Learned estimates of DFT results (not first-principles results)

- Zn₄Ba₄Ge₁₉ [P4/mcc]: ML-GW (G0W0 from HSE06) estimated band gap 0.48 eV
- Ag₃PF₆Cl₂ [C2/m]: ML-HSE06 estimated band gap 3.69 eV
- Cs₁₁Bi₁₃N₂Se₃Zn₂₀ [Pm]: ML-HSE06 estimated band gap 0.32 eV
- CdSc₄Se₇ [P3̄m1]: ML-HSE06+D3 estimated band gap 1.42 eV
- Ba2GeSe4 [Ama2]: ML-HSE06 estimated band gap 2.78 eV
- CdHgSeS [Cc]: ML-G0W0 with spin-orbit coupling estimated band gap 0.80 eV
- KCrTiO4 [P-31m]: ML-HSE06 estimated band gap 4.04 eV
- Cu₆FeTiSi₃O₁₃ [P2₁]: ML-HSE06 estimated band gap 2.28 eV
- C11H8N2OPbS [P-1]: ML-G0W0 with spin-orbit coupling estimated band gap 3.76 eV
- MnCaGe₂I₈ [C2/m]: ML-DD-r2SCANH estimated band gap 3.22 eV
- cubic hafnium pyrovanadate [Pa3̄]: ML-GW (G0W0 from r2SCAN) estimated band gap 4.86 eV
- PtCd₂Li₃O₆ [C2/m]: ML-HSE06 estimated band gap 0.00 eV